Throughout this document, values are a machine-learned model's estimates of what the named functional would produce, not calculations or measurements. Some random noise has been added.

In surrogate hybrid DFT (HSE06), the E_bind (energy cost of separating the pair) for neutral pair from neutral constituents associated with a defect pair of platinum substituting for silicon and a vanadium interstitial defect in zinc-blende silicon carbide is 3.32 eV.
The entry for a nearest-neighbor Ni_i–In_Hf pair in monoclinic hafnium oxide (#14) records the surrogate hybrid DFT (HSE06) binding energy Eb (isolated defects minus complex) for neutral pair from neutral constituents as about 5.2 eV.
[surrogate hybrid DFT (HSE06)] The association energy for neutral pair from neutral constituents (positive = bound) for P on Ga's site next to interstitial Ti in wurtzite GaN (P63mc) is 1.07 eV.
Applied to the Pd_Mo substitutional defect adjacent to an added nickel atom on top of the layer in MoS₂ monolayer, surrogate hybrid DFT (HSE06) gives the binding energy (neutral pair relative to its separate neutral parts, positive if bound) as about 2.4 eV.
For a system consisting of the complex formed by a vanadium dopant on a Mg site and a C dopant on an O site in rock salt magnesium oxide, the surrogate hybrid DFT (HSE06) binding energy (positive if they attract) (between neutral defects) is about 6.79 eV.
Note on the (Zr$_{\mathrm{i}}$–F$_{\mathrm{Te}}$) defect complex in zinc-blende cadmium telluride (F$\bar{4}$3m): E$_{bind}$ (neutral defects, positive if bound) with surrogate hybrid DFT (HSE06) is 2.2 eV.
The pair stabilization energy (energy saved by combining two neutral defects into a neutral complex) that surrogate hybrid DFT (HSE06) assigns to an added palladium atom on top of the layer directly beside an extra silver atom on the monolayer in WS₂ monolayer is 1.0 eV.
As for the Si-Zr pair (Si_O–Zr_i) in alpha-aluminum oxide, the binding energy of the complex (energy cost of separating the pair) for neutral defects with surrogate hybrid DFT (HSE06) comes out at 5.4 eV.
Turning to H on the S site neighboring Ga on the Mo site in 2H-moly disulfide, the surrogate hybrid DFT (HSE06) complex binding energy (> 0 is attractive) for neutral pair from neutral constituents amounts to about 0.9 eV.
Surrogate hybrid DFT (HSE06) binding energy Eb (positive if bound) for neutral pair from neutral constituents for Li in an interstitial position next to Li in an interstitial position in alpha-GaN: 1.15 eV.
